# Predictions of a model fitted to DFT (not simulated directly)

SnCr6Ca(10-1) (space group P21/m) was studied in ML-r2SCAN meta-GGA, where its meta-GGA (r2SCAN) adsorption energy for *H equals -0.76 eV. Within an ML model of the study of adsorption in HSE06 (starting from r2SCAN's structures), the (111) surface of MnNiRhAl (space group F-43m) is found to have an energy of adsorption of CO from the Heyd–Scuseria–Ernzerhof (HSE06) functional of -1.75 eV.